Estimated by a model fitted to DFT

Within ML-r²SCAN+rVV10, Pna21 MgSiN2(100) on C2/m GaTe(20-1) is found to have a work of separation per unit area of 0.4 J/m2.

hexagonal ZnS(10-10)/tetragonal ZrO2(101) was studied in ML-r²SCAN+rVV10, where its work of separation per unit area equals 1 J/m2.

Within ML-r²SCAN+rVV10, Ta2Se(001)/VB(111) is found to have a work of separation per unit area of 0.99 J/m2.

Within ML-r²SCAN+rVV10, Ir(110)/Ir3Ge7(100) is found to have a work of separation per unit area of 3.93 J/m2.

Within ML-r²SCAN+rVV10, Cu(111)/Bi3Se4(0001) is found to have a work of separation per unit area of 0.99 J/m2.

Within ML-r²SCAN+rVV10, Rb2S(111)/Te2O5(100) is found to have a work of separation per unit area of 0.66 J/m2.

Within ML-r²SCAN+rVV10, Co2FeAl(100)/LaPt2(111) is found to have a work of separation per unit area of 3.41 J/m2.

NdTe(100)/cubic CdSe(110) was studied in ML-r²SCAN+rVV10 (remark: this method failed a lab check: work of separation), where its work of separation per unit area equals 0.74 J/m2.

Within ML-r²SCAN+rVV10, MgAl2O4(100)/LaSeF(10-10) is found to have a work of separation per unit area of 1.41 J/m2.

NiS(11-20)/Si(100) was studied in ML-r²SCAN+rVV10 (remark: this method failed a lab check: work of separation), where its work of separation per unit area equals 1.69 J/m2.

Within ML-r²SCAN+rVV10, Ba2Nb5O9(001)/CdO(100) (remark: this method failed a lab check: work of separation) is found to have a work of separation per unit area of 1.39 J/m2.

Bi2Sn2O7(110)/InGaSb2(100) [zincblende (110)] was studied in ML-r²SCAN+rVV10, where its work of separation per unit area equals 0.71 J/m2.

SiC2N4(100)/NaCl(110) was studied in ML-r²SCAN+rVV10, where its work of separation per unit area equals 0.41 J/m2.

F-43m AlAs(100) on Fm-3m GeTe(100) was studied in ML-r²SCAN+rVV10, where its work of separation per unit area equals 1.05 J/m2.

MnIr(112)/HfMo2(110) was studied in ML-r²SCAN+rVV10, where its work of separation per unit area equals 5 J/m2.

Within ML-r²SCAN+rVV10, FeCo(110)/FeAs2(010) (remark: this method failed a lab check: work of separation) is found to have a work of separation per unit area of 2.59 J/m2.